Within ML-RPBE, the (103) surface of NdBe2Ge2 [I4/mmm] is found to have an adsorption energy of O by RPBE of -1.23 eV.